crystal, space group, case, theory, remark, result
Cu3MgW4O16, P1, -, ML-r2SCAN, -, mean electron effective mass 10.1 electron masses
Rh(001)/NiSi2(111), -, -, ML-r2SCAN+rVV10, this method failed a lab check, work of separation 4.72 J/m²
Cu7Ga3, C2/m, (201) surface plane, ML-r2SCAN, -, adsorption energy of CH3 by r2SCAN 0.82 eV
"junction between Al0.625Ga0.375As0.875Sb0.125 and GaAs0.9375Sb0.0625, coherently strained to (001)-oriented GaAs", -, -, ML-HSE06 with spin–orbit coupling, this method failed a lab check, electron barrier from the first layer into the second -0.29 eV
HfWCo2Sn2, P-4m2, T = 300 K, ML-r2SCAN, -, isotopically pure lattice thermal conductivity 15.6 W/(m K)
MgHfPd2Cu2Si2, P-4m2, -, ML-r2SCAN, -, plasma frequency 4.30 eV
Cr3C2(100)/Ag2SeO4(011), -, -, ML-r2SCAN+rVV10 with HSE06 band edges, this method failed a lab check, electron barrier 0.08 eV
a-Si24.2Zn13.6O62.1, -, -, ML-r2SCAN+rVV10, a learned potential made the glass, formation energy -2.56 eV/atom